Estimated by a model fitted to DFT

the Al(100) (Fm3̄m)/TaC(100) (Fm3̄m) interface was studied in estimated r²SCAN+rVV10, where its work of separation equals 1.66 J/m².